# Neural-network predictions for real and hypothetical materials (not simulated directly)

Compound & Method & Remark & Threshold shift [V] \\
\hline
amorphous SiO$_2$/HfO$_2$ with a mixed-oxide dipole layer (75% Sc, 25% Rb) & ML-r2SCAN meta-GGA & a learned potential made the glass; this method failed a lab check; the HfO2 is largely crystalline & -0.68 \\
amorphous SiO$_2$/HfO$_2$ with a mixed-oxide dipole layer (50% Al, 50% Ho) & ML-r2SCAN meta-GGA & a learned potential made the glass; this method failed a lab check; the HfO2 is largely crystalline & -0.15 \\